Estimated by a model fitted to DFT

crystal & symmetry & case & method & migration barrier [eV] \\
\hline
GaN & P6$_3$mc & Ni$_\text{i}$ migration, wurtzite, q=+1 & ML-DFT (r2SCAN) & 0.82 \\
Ru & P63/mmc & N migration by the vacancy mechanism, hcp, on Ru's site, paired with a vacancy of Ru & estimated DFT (r2SCAN) & 1.78 \\
AlAs & F$\bar{4}$3m & As-vacancy-assisted migration of As-site N, zinc-blende, q=+1 & ML-estimated DFT (r2SCAN) & 2.68 \\
GeO$_2$ & P3$_1$21 & B$_\text{i}$ migration, α-quartz, q=+1 & ML-hybrid DFT (HSE06) & 1.31 \\
Y$_3$Al$_5$O$_{12}$ & Ia$\bar{3}$d & Ta$_\text{i}$ migration, garnet, q=+2 & estimated DFT (r2SCAN) & 1.36 \\
Ge & Fd$\bar{3}$m & Ge-vacancy-assisted migration of Ge-site vanadium, diamond-cubic, q=-1 & ML-predicted DFT (r2SCAN) & 1.37 \\
SiC & P6$_3$mc & Si-vacancy-assisted migration of Si-site In, 4H, q=+1 & estimated DFT (r2SCAN) & 6.53 \\
Y2O3 & Ia-3 & Cd migration by the vacancy mechanism, bixbyite, on Y's site, paired with a vacancy of Y, charge -4 & ML-predicted hybrid DFT (HSE06) & 2.44 \\
ZrO2 & P42/nmc & N migration by the interstitial mechanism, tetragonal, charge -1 & estimated DFT (r2SCAN) & 1.13 \\
MoS$_2$ & P6$_3$/mmc & W$_\text{i}$ migration, bulk 2H, q=0 & surrogate DFT (r2SCAN) & 1.38 \\
HfZrO$_4$ & Pc & Cr$_\text{i}$ migration, ordered ferroelectric, q=+2 & ML-predicted DFT (r2SCAN) & 2.17 \\
Cu$_2$O & Pn$\bar{3}$m & Hf$_\text{i}$ migration, cuprite, q=+4 & surrogate hybrid DFT (HSE06) & 1.03 \\
GaP & F$\bar{4}$3m & Ru$_\text{i}$ migration, zinc-blende, q=+1 & ML-predicted DFT (r2SCAN) & 0.87 \\
Si2N2O & Cmc21 & Mn migration by the interstitial mechanism, orthorhombic, charge +3 & ML-DFT (r2SCAN) & 0.64 \\
ZnO & P6$_3$mc & N$_\text{i}$ migration, wurtzite, q=+3 & ML-predicted DFT (r2SCAN) & 1.55 \\
LiTaO$_3$ & R3c & S$_\text{i}$ migration, rhombohedral, q=0 & ML-DFT (r2SCAN) & 0.83 \\
Al$_2$O$_3$ & R$\bar{3}$c & W$_\text{i}$ migration, corundum, q=0 & estimated DFT (r2SCAN) & 2.6 \\
SnO2 & P42/mnm & Br migration by the vacancy mechanism, rutile, on O's site, paired with a vacancy of O, charge +1 & ML-DFT (r2SCAN) & 3.04 \\
InGaAs$_2$ & P$\bar{4}$m2 & Hf$_\text{i}$ migration, ordered zinc-blende, q=+4 & ML-hybrid DFT (HSE06) & 1.75 \\
BN & P6$_3$/mmc & Re$_\text{i}$ migration, hexagonal, q=+3 & estimated DFT (r2SCAN) & 0.96 \\
Sc$_2$O$_3$ & Ia$\bar{3}$ & Sc-vacancy-assisted migration of Sc-site B, bixbyite, q=-3 & estimated DFT (r2SCAN) & 2.14 \\
CdTe & F$\bar{4}$3m & S$_\text{i}$ migration, zinc-blende, q=+2 & ML-predicted DFT (r2SCAN) & 0.63 \\
ZnTe & F$\bar{4}$3m & S$_\text{i}$ migration, zinc-blende, q=0 & surrogate DFT (r2SCAN) & 0.63 \\
SiO$_2$ & P3$_2$21 & O-vacancy-assisted migration of O-site P, α-quartz, q=+1 & estimated DFT (r2SCAN) & 3.9 \\